Estimated by a model fitted to DFT

[ML-estimated r2SCAN] Ge in Fd-3m, tungsten migration by the vacancy mechanism, diamond-cubic, on Ge's site, paired with a vacancy of Ge, charge -2: long-range migration barrier = 1.58 eV
[estimated r2SCAN] ZrSiO4 in I41/amd, Ga_i in the +3 charge state, zircon-type: migration barrier = 0.3 eV